Surrogate-model predictions for materials that may not exist (not simulated directly).

Crystal & Space group & Functional & Imaginary relative permittivity (2nk) at 633 nm \\
\hline
CaSb₂Si₂ & P4/nmm, tetragonal & ML-r²SCAN & 21.1 \\